Q: What does ML-r2SCAN give for W3Ru2Co (P4/mmm)?
A: The elastic shear modulus is 126 GPa.

Q: What does ML-r2SCAN+rVV10 give for Tl6PbCl8 (R-3)?
A: The elastic shear modulus is 6.9 GPa.

Q: What does ML-r2SCAN+rVV10 give for the (100) surface of GeTe (Pnma)?
A: The ionization potential (IP) is 4.53 eV.

Task: estimate the ML-r2SCAN+rVV10 result for a neutral O vacancy in Ba7Bi2O10 (C2) (O-rich).
Answer: E_form 3.56 eV

Task: estimate the ML-HSE06 result for Sb on Sc's site in Ga2ScSb3 (I-4m2) (remark: further charges may be stable).
Answer: trap level E_t − E_v (+1/0) 0.47 eV

Q: What does ML-r2SCAN+rVV10 give for PdTe2/ML HfSe2?
A: The unrelaxed W_sep is 0.26 J/m^2.

Task: estimate the ML-r2SCAN result for the (0001) surface of BeO2 (P-3m1).
Answer: surface energy per unit area 0.12 J/m^2

Task: estimate the ML-r2SCAN result for TiZnO3 (R3c, no. 161).
Answer: average electron effective mass 3.2 m₀

Task: estimate the ML-r2SCAN+rVV10 result for InRbI2 (R-3m, no. 166).
Answer: hole mass 1.79 m₀

Q: What does ML-HSE06 give for a H interstitial (H(i)) in WLu2O6 (P2/c, no. 13) (remark: further charges may be stable)?
A: The trap level E_t − E_v (0/−1) is 4.46 eV.

Q: What does ML-HSE06+SOC give for the Hg0.375Cd0.125Mg0.5Te–CdTe0.4375Se0.5625 heterointerface on CdTe(001) (remark: this method failed a lab check)?
A: The conduction band offset (CdSe0.5625Te0.4375 relative to Hg0.375Cd0.125Mg0.5Te) is -0.36 eV.

Q: What does ML-r2SCAN+rVV10 give for Na3BiSe3 (R3c)?
A: The hole mass is 1.38 m₀.

Q: What does ML-r2SCAN+rVV10 with HSE06 band edges give for CoSi2(110)/ML ZrNCl (remark: this method failed a lab check)?
A: The electron injection barrier is 0.34 eV.

Q: What does ML-r2SCAN+rVV10 give for In0.62Zn0.2W0.18O1.67 glass (remark: a learned potential made the glass)?
A: The density (d) is 6.81 g/cm^3.

Q: What does ML-r2SCAN give for the O6NiLiB4(101) surface (Pm, no. 6)?
A: The surface energy per unit area is 0.67 J/m^2.

Q: What does ML-r2SCAN+rVV10 give for the (010) surface of SrAl2Se2S2 (Cccm)?
A: The surface energy per unit area is 0.53 J/m^2.